## BiInO3/PbZrO3 heterojunction on a (001) Ba0.5Sr0.5ZrO3 substrate
an ML model of a dielectric-dependent hybrid + spin-orbit coupling results
remark: this method failed a lab check
ΔEv (BiInO3 relative to PbZrO3): -0.1 eV

## Hf2Au/4H-SiC(0001) metal-semiconductor junction
ML-DFT-r2SCAN results
specific interface energy γi: 1.4 J/m2

## Y4As3S in P2/c, (121) surface
ML-DFT-r2SCAN results
work function: 3.1 eV

## monoclinic ZnWO4 (zinc tungsten oxide) in C2/c
ML-DFT-r2SCAN results
effective mass of a hole (m*h): 2.1 m₀

## rhombohedral SnSb2Te4 in R-3m, (0001) slab
ML-r2SCAN+rVV10 results
valence band maximum below the vacuum level: 5.0 eV

## monoclinic C5H5N3O3 in C2/c, (10-1) slab
ML-r2SCAN+rVV10 results
valence band maximum below the vacuum level: 6.2 eV

## rhombohedral ordered Sr0.5Ca0.5LaOF3 in R3m
ML-r2SCAN, quasi-harmonic to first order results
mean linear thermal expansion coefficient at 300 K from r2SCAN: 17 ×10⁻⁶ K⁻¹

## hexagonal Rh3Pt3Au2B (rhodium platinum gold boride) in P-62m, (10-10) slab
ML-DFT-r2SCAN results
work function: 5.2 eV

## hexagonal CrPO3 in P6222, (11-20) slab
ML-r2SCAN+U results
valence band maximum below the vacuum level: 5.4 eV

## ZnP2 in P21/c, interstitial H
an ML model of the study of a defect (r2SCAN, against HSE06's band edges) results
remark: further charges may be stable
mid-gap defect formation energy in the most favourable chemical-potential limit: 1.7 eV

## Sr3Bi2S6 in R-3m, (0001) surface
ML-r2SCAN+rVV10 results
valence band maximum below the vacuum level: 6.7 eV

## monoclinic CdAg2SiTeSe3 in Cm, Sc atom occupying a Cd lattice site
ML-r2SCAN+rVV10 with HSE06 band edges results
remark: further charges may be stable
trap level Et − Ev (1+/0): 1.1 eV

## tetragonal intermetallic Ba4LaIn in P4/mmm
ML-DFT-r2SCAN results
rigidity modulus: 8 GPa

## monolayer α-In2Se3 (tetrahedral In down) on Pb(100)
ML-r2SCAN+rVV10 results
unrelaxed interfacial cleavage energy: 0.3 J/m2

## tetragonal AlGaAs2(100) [zincblende (110)] covered by tetragonal CoPt(100), coincidence cell 2
ML-r2SCAN+rVV10 with HSE06 band edges results
remark: this method failed a lab check
ΦBn: 1.0 eV

## Os(0001) in contact with AlF3(11−20)
ML-r2SCAN+rVV10 results
remark: this method failed a lab check
work of interfacial separation per unit area: 0.3 J/m2

## VTa on amorphous ZrO2
ML-DFT-r2SCAN results
remark: a learned potential made the glass
work of separation with slabs frozen at the interface geometry: 3.9 J/m2

## rhombohedral Bi3Te4 (bismuth telluride) in R-3m
ML-PBEsol + spin-orbit coupling results
electrical resistivity at 300 K: 69 uOhm cm

## triclinic Ta2Ti4ZnSi (tantalum titanium zinc silicide) in P-1
ML-r2SCAN+rVV10, quasi-harmonic to first order results
mean linear thermal expansion coefficient at 300 K from r2SCAN: 8 ×10⁻⁶ K⁻¹

## trigonal Be10O7N2 in P3m1
ML-PBE0 results
high-frequency dielectric constant ε∞: 3.2

## RbGaO2 in R-3m
ML-r2SCANh results
remark: without LO-TO splitting
highest optical phonon frequency at Γ: 601 cm-1

## amorphous Co75Zr17Ni8
ML-DFT-r2SCAN results
remark: a learned potential made the glass; the modulus is about 15% above a fully relaxed glass's
modulus of elasticity in tension: 138 GPa

## orthorhombic K2CdO2 (potassium cadmium oxide) in Pbcn, H at an interstitial site, at the allowed chemical potentials that minimize its formation energy
ML-r2SCAN with HSE06 band edges results
remark: further charges may be stable
formation energy ΔEf with the Fermi level at the center of the bandgap: 0.2 eV

## Li16Sb21Se48In15 glass
ML-DFT-r2SCAN results
remark: a learned potential made the glass
zero-frequency dielectric constant: 24

## trigonal ZrZn4Si3RuPt2 in P3
ML-DFT-r2SCAN results
heat of formation: -0.6 eV atom⁻¹

## Ba0.5Sr0.5HfO3/KNbO3 heterojunction on a (001) KTaO3 substrate
an ML model of a dielectric-dependent hybrid + spin-orbit coupling results
remark: this method failed a lab check
ΔEv (Ba0.5Sr0.5HfO3 relative to KNbO3): -0.3 eV

## tetragonal ordered CsAs0.5Sb0.5 in P4/mbm, (110) slab
ML-r2SCAN+rVV10 results
valence band maximum below the vacuum level: 2.0 eV

## triclinic Ni6TlHf3K7TeSe12 in P-1
ML-r2SCAN+rVV10 results
electron effective mass m*: 5 m₀

## GaAs0.5P0.5/GaAs0.625P0.375 on Al0.875Ga0.125P(110)
ML-HSE06 + spin-orbit coupling results
remark: this method failed a lab check
ΔEc (GaAs0.625P0.375 relative to GaAs0.5P0.5): 0.0 eV

## Tb on InP(110)
ML-DFT-r2SCAN results
specific interface energy γi: -3.7 J/m2

## AgTaO3/NaNbO3 heterojunction on a (001) K0.5Ag0.5TaO3 substrate
an ML model of a dielectric-dependent hybrid + spin-orbit coupling results
remark: this method failed a lab check
ΔEv (AgTaO3 relative to NaNbO3): 0.5 eV

## orthorhombic Tl2Se3 (thallium selenide) in Fddd, (001) slab, from the bulk band edges
ML-DFT-r2SCAN results
valence band maximum below the vacuum level: 4.8 eV